LuPd(100) on an AgI(111)B substrate
functional: ML-r²SCAN+rVV10 with HSE06 band edges
remark: this method failed a lab check
electron barrier: 0.63 eV

Al(100) on a Gd3BiO3(20-1) substrate
functional: ML-r²SCAN+rVV10 with HSE06 band edges
remark: this method failed a lab check; 4f levels left out
electron barrier: 0.82 eV

Ir2Si(010) on an AlF3(10-14) substrate
functional: ML-r²SCAN+rVV10 with HSE06 band edges
remark: this method failed a lab check
electron barrier: 3.95 eV

Ag(111) on a BaZnF4(110) substrate
functional: ML-r²SCAN+rVV10 with HSE06 band edges
remark: this method failed a lab check
electron barrier: 2.93 eV

Pm-3n W(100) on P42/mnm MnF2(100)
functional: ML-r²SCAN+rVV10 with HSE06 band edges
remark: this method failed a lab check
electron barrier: 2.48 eV

Pm-3m TiIr3(110) on C2/c Nb2O5(100)
functional: ML-r²SCAN+rVV10 with HSE06 band edges
remark: this method failed a lab check
electron barrier: 0.59 eV

P6/mmm YGa2(10-11) on P63mc GaN(10-10)
functional: ML-r²SCAN+rVV10 with HSE06 band edges
remark: this method failed a lab check
electron barrier: 1.11 eV

TaB2(10-11) on an AlInN2(010) [wurtzite (10-10)] substrate
functional: ML-r²SCAN+rVV10 with HSE06 band edges
remark: this method failed a lab check
electron barrier: 0.42 eV

R-3m Bi(01-12) on P21/c Sr2B2O5(001)
functional: ML-r²SCAN+rVV10 with HSE06 band edges
remark: this method failed a lab check
electron barrier: 2.96 eV

La10Si8O3(10-10) on a tetragonal PbTiO3(100) substrate
functional: ML-r²SCAN+rVV10 with HSE06 band edges
remark: this method failed a lab check
electron barrier: 0.25 eV

TiSi(110) on a Sr2ZnN2(001) substrate, lattice match 3
functional: ML-r²SCAN+rVV10 with HSE06 band edges
remark: this method failed a lab check
electron barrier: 0.38 eV

LaPd3(100) on a SrF2(110) substrate, lattice match 2
functional: ML-r²SCAN+rVV10 with HSE06 band edges
remark: this method failed a lab check
electron barrier: 2.38 eV

Ag(110) on a Te2SO7(010) substrate
functional: ML-r²SCAN+rVV10 with HSE06 band edges
remark: this method failed a lab check
electron barrier: 0.38 eV

MgCu2(110) on a LiO(11-20) substrate
functional: ML-r²SCAN+rVV10 with HSE06 band edges
remark: this method failed a lab check
electron barrier: 1.42 eV

fcc Co(100) on a CsAgO(101) substrate
functional: ML-r²SCAN+rVV10 with HSE06 band edges
remark: this method failed a lab check
electron barrier: 0.79 eV

Ni2In3(0001) on a cubic HfO2(111) substrate
functional: ML-r²SCAN+rVV10 with HSE06 band edges
remark: this method failed a lab check
electron barrier: 1.48 eV